Surrogate-model predictions

When Pnma ZrPtGe(100) on Fm-3m Co2FeSi(110) is calculated with ML-predicted r²SCAN+rVV10, the work of separation per unit area is 4.4 J/m^2. We ran ML-predicted r²SCAN+rVV10 on Os(0001) in contact with TaN-terminated Ta2N(10−11) (ε-Fe2N type) (remark: this method has passed no lab check, and failed one on pairs that react) and found that its interface separation energy is 3.8 J/m^2. We ran ML-predicted r²SCAN+rVV10 on Ti3SiC2(0001) on Ir3Si(101) and found that its work of separation per unit area is 6.2 J/m^2.